P-4m2 Ga2AsP(001) [zincblende (100)] on P42/mnm ZnF2(100), fit 2 | ML-r2SCAN+rVV10 with HSE06 band edges | valence offset (film less substrate): 5.01 eV
Pm-3m SrTiO3(100) on Pm-3m Ca3BiN(110) | ML-r2SCAN+rVV10 with HSE06 band edges | valence offset (film less substrate): -3.52 eV
CaO (100) on a ZnSnAs2 (100) substrate | ML-r2SCAN+rVV10 with HSE06 band edges | valence offset (film less substrate): -2.53 eV
NbRuSb (100) on a Sr3Sn2O7 (100) substrate | ML-r2SCAN+rVV10 with HSE06 band edges | valence offset (film less substrate): 3.02 eV
Si3Ge (110) [diamond structure (100)] on a BaMg2As2 (10-11) substrate | ML-r2SCAN+rVV10 with HSE06 band edges | valence offset (film less substrate): 0.60 eV
CaTe (100) on a SrTe (100) substrate | ML-r2SCAN+rVV10 with HSE06 band edges | valence offset (film less substrate): 0.22 eV
Pmc21 AlGaN2(100) [wurtzite (11-20)] on Fm-3m LiI(110), fit 2 | ML-r2SCAN+rVV10 with HSE06 band edges | valence offset (film less substrate): -0.36 eV
Pbam Bi2Al4O9(010) on R3m GeTe(11-20) | ML-r2SCAN+rVV10 with HSE06 band edges | valence offset (film less substrate): -2.84 eV
Y2SiO5 (10-1) on a CuGaSe2 (101) substrate | ML-r2SCAN+rVV10 with HSE06 band edges | valence offset (film less substrate): -3.16 eV
SrNb6O16 (010) on a monoclinic Ga2O3 (100) substrate | ML-r2SCAN+rVV10 with HSE06 band edges | valence offset (film less substrate): 0.36 eV
Mg2PN3 (100) on a ScTaO4 (010) substrate | ML-r2SCAN+rVV10 with HSE06 band edges | valence offset (film less substrate): 2.41 eV
P-3m1 Ge2As2Te5(0001) on P63mc CdBr2(0001) [4H polytype] | ML-r2SCAN+rVV10 with HSE06 band edges | valence offset (film less substrate): 3.23 eV
CaF2 (111) on a Te2O5 (001) substrate | ML-r2SCAN+rVV10 with HSE06 band edges | valence offset (film less substrate): -1.69 eV
Pnma GdGaO3(110) on R-3m Sr3P2O8(01-12), fit 2 | ML-r2SCAN+rVV10 with HSE06 band edges (remark: 4f levels left out) | valence offset (film less substrate): 0.16 eV
I4/mmm Ba2SnO4(001) on R-3m GeSb2Te4(0001) | ML-r2SCAN+rVV10 with HSE06 band edges | valence offset (film less substrate): -0.95 eV
V2O5 (001) on a CeO2 (111) substrate | ML-r2SCAN+rVV10 with HSE06 band edges | valence offset (film less substrate): -1.84 eV